Formula  Theory  Remark  Estimated optical band gap Eg from the Tauc plot [eV]
melt-quenched amorphous Zr–Ti–Al–O (23.7 at.% Zr, 7.1 at.% Ti, 3 at.% Al and 66.2 at.% O)  ML-r2SCAN with HSE06's shift  a learned potential made the glass; this method failed a lab check  4.42
melt-quenched amorphous InAsTeSe (atomic ratio In:As:Te:Se = 12:11:73:4)  ML-r2SCAN with HSE06's shift  a learned potential made the glass; this method failed a lab check  0.66